Estimated by a model fitted to DFT

Calculations on the nearest-neighbour configuration of a single N vacancy and substitutional N on the B site in bulk hexagonal BN with ML-estimated HSE06 (remark: shallow levels aren't counted) yield a ε(+1/0) above the valence band maximum of 2.68 eV.
With ML-HSE06, we obtain for Sr on W's site next to interstitial Cr in 2H-WS2 (remark: shallow levels aren't counted) a ε(+1/0) referenced to the valence band edge of 0.03 eV.
Calculations on the Mo_Be substitutional defect with Hf substituting for Be as its nearest neighbour in wurtzite BeO (P63mc) with estimated HSE06 (remark: shallow levels aren't counted) yield a location of ε(-1/-2) above the valence band edge of 8.26 eV.
Calculations on substitutional Ta on the Hf sublattice beside an Ag atom occupying a Hf site in monoclinic HfO2 (P21/c) with estimated HSE06 (remark: shallow levels aren't counted) yield a E(-2/-3) − E_VBM of 5.23 eV.
With ML-HSE06, we obtain for P substituting for Mg directly beside an extra Cl atom between lattice sites in rock-salt MgO (remark: shallow levels aren't counted) a transition level above valence band (0/-1) of 5.56 eV.
Calculations on the P_O-W_Al complex in sapphire (Al2O3) with ML-estimated HSE06 (remark: shallow levels aren't counted) yield a ε(+8/+6) above the valence band maximum of 0.06 eV.
With ML-HSE06, we obtain for interstitial Cl beside Cl substituting for C in 4H-SiC (P63mc) (remark: shallow levels aren't counted) a thermodynamic charge transition level (+2/+1) from the valence band of 2.27 eV.
Calculations on the Be interstitial directly beside the Ge-on-La substitution in hexagonal La2O3 (P-3m1) with surrogate HSE06 (remark: shallow levels aren't counted) yield a location of ε(+3/+1) above the valence band edge of 3.11 eV.
With estimated HSE06, we obtain for the Zn_In-Cr_i complex in cubic InP (F-43m) (remark: shallow levels aren't counted) a transition level for +1/0 relative to the VBM of 0.82 eV.
With estimated HSE06, we obtain for interstitial Fe directly beside the Cu_i defect in diamond cubic Si (Fd-3m) (remark: shallow levels aren't counted) a ε(+2/+1) referenced to the valence band edge of 0.29 eV.
With surrogate HSE06, we obtain for the first-neighbour pair formed by a single Au atom replacing C and P at a site normally held by C in C (Fd-3m) (remark: shallow levels aren't counted) a transition level above valence band (-1/-2) of 4.09 eV.
Calculations on the Be_Si-Cr_i complex in zinc-blende SiGe (an ordered alloy) with ML-HSE06 (remark: shallow levels aren't counted) yield a 0/-1 level, VBM-referenced of 0.79 eV.